Estimated by a model fitted to DFT

Hf (0001)/BaGeO3 (001) | ML-r2SCAN+rVV10 (remark: this method failed a lab check: work of separation) | work of interfacial separation: 1.5 J/m²
FeSi (110)/LiO (11-20) | ML-r2SCAN+rVV10 | work of interfacial separation: 3.3 J/m²
Pm-3m ScPd3(100) on P42/mnm IrO2(110) | ML-r2SCAN+rVV10 | work of interfacial separation: 3.8 J/m²
LiZnN (110)/CaCl2 (010) | ML-r2SCAN+rVV10 | work of interfacial separation: 0.5 J/m²
P42/ncm AuBr(001) on F-43m GaSb(100) | ML-r2SCAN+rVV10 | work of interfacial separation: 0.4 J/m²
Rh2P (111)/Ru5Si3 (100) | ML-r2SCAN+rVV10 | work of interfacial separation: 3.7 J/m²
BaF2 (110)/MoO3 (100) | ML-r2SCAN+rVV10 | work of interfacial separation: 0.2 J/m²
Zr3AlN (010)/MgPd (100) | ML-r2SCAN+rVV10 | work of interfacial separation: 4.2 J/m²